Surrogate-model predictions

rock-salt MgO, C_Mg-Hf_Mg pair by ML-predicted HSE06 -> pair binding energy (C_Mg(-3) + Hf_Mg(0) → C_Mg–Hf_Mg(-3)) 3.31 eV
wurtzite AlN, Sn occupying one Al site as a nearest neighbour of one Mn atom in an interstitial position by surrogate HSE06 -> binding energy (positive if they attract) (between neutral defects) 0.87 eV
Si2N2O (Cmc21), complex of the V_Si defect and Ti occupying one Si site at nearest-neighbour separation by surrogate HSE06 -> reaction energy gain for Ti_Si(0) + v_Si(+1) → Ti_Si–v_Si(+1) 0.9 eV
4H-SiC, cobalt on the carbon site next to tin at a silicon site by ML-predicted HSE06 -> fixed-charge binding energy (q = +1) 0.35 eV
alpha-quartz SiO2, Na_i-Si_i complex by estimated HSE06 -> stabilization energy of the pair in Na_i(+1) + Si_i(0) → Na_i–Si_i(+1) 0.65 eV
monoclinic HfO2, Mg_Hf-Se_O complex by surrogate HSE06 -> energy lowering upon pairing, Mg_Hf(0) + Se_O(+4) → Mg_Hf–Se_O(+4) 3.99 eV
zinc-blende GaP, 1NN complex of Li at an interstitial site with the P monovacancy by ML-predicted HSE06 -> binding energy of the neutral pair 2.12 eV
fluorite CaF2, nearest-neighbor pair of a N_F substitution and substitutional In on the Ca sublattice by ML-HSE06 -> reaction energy gain for In_Ca(+1) + N_F(-2) → In_Ca–N_F(-1) 2.42 eV
hexagonal La2O3, Ba at a site normally held by La next to interstitial Mn by estimated HSE06 -> binding energy (positive if they attract) (Ba_La(-1) + Mn_i(+4) → Ba_La–Mn_i(+3)) 0.89 eV
Hf0.5Zr0.5O2 in hafnia's polar orthorhombic form, with Hf and Zr in alternate (001) planes, Y at a Zr site paired with an O interstitial by ML-estimated HSE06 -> complex binding energy for total charge -1 0.27 eV
silicon, Au on Si's site next to O on Si's site by ML-estimated HSE06 -> complex binding energy, Au_Si(0) + O_Si(0) → Au_Si–O_Si(0) 2.1 eV
cuprite Cu2O, nearest-neighbor pair of interstitial chlorine and substitutional aluminum on the copper sublattice by surrogate HSE06 -> E_B (neutral) -0.37 eV
zinc-blende GaAs, Ta_Ga-Na_i complex by ML-HSE06 -> neutral binding energy 0.22 eV
CuAu-I ordered InGaAs2 (P-4m2), S_As substitution beside Br replacing an As atom, an ordered alloy by surrogate HSE06 -> energy gain upon Br_As(+2) + S_As(+1) + 2 e⁻ → Br_As–S_As(+1) -0.2 eV
wurtzite GaN, Nb on the Ga sublattice next to the Be_i defect by ML-estimated HSE06 -> binding energy (positive if they attract) (Nb_Ga(0) + Be_i(+2) → Nb_Ga–Be_i(+2)) 0.55 eV
crystalline InGaZnO4, with Ga and Zn ordered in rows, complex of silver replacing a gallium atom and phosphorus at an oxygen site by ML-estimated HSE06 -> binding energy (positive if they attract) (Fermi level at the valence band's top) 2.97 eV
zinc-blende CdTe, nearest-neighbour configuration of an extra Ni atom between lattice sites and a vacancy left by a missing Te atom by ML-HSE06 -> energy lowering upon pairing, v_Te(0) + Ni_i(0) → v_Te–Ni_i(0) 0.58 eV
α-Al2O3, nearest-neighbour configuration of interstitial Cl and a single I atom replacing O by ML-estimated HSE06 -> pair binding energy (I_O(+1) + Cl_i(0) → I_O–Cl_i(+1)) 0.59 eV
rutile SnO2, complex of W at a Sn site and a Mn atom at an interstitial site by surrogate HSE06 -> binding energy of the pair in charge state +4 -1.33 eV
zinc-blende InP, Ga_P-H_i complex by ML-estimated HSE06 -> binding energy with pair and constituents neutral 1.63 eV
anatase TiO2 (I41/amd), Mg on Ti's site next to Mo on Ti's site by estimated HSE06 -> binding energy (positive if they attract) (Mg_Ti(0) + Mo_Ti(+2) → Mg_Ti–Mo_Ti(+2)) 0.19 eV
rhombohedral LaAlO3 (R-3c), In on La's site next to Zn on Al's site by ML-estimated HSE06 -> binding energy, neutral complex from neutral partners 0.23 eV
h-BN (P63/mmc), Mo-on-B substitution and a single O atom replacing N on neighbouring sites by ML-estimated HSE06 -> pair binding energy at total charge +2 -0.4 eV
β-gallium oxide (C2/m), vanadium interstitial neighboring fluorine substituting for oxygen by ML-HSE -> binding energy (positive if they attract) (Fermi level at the host's own trapped hole's level) -1.07 eV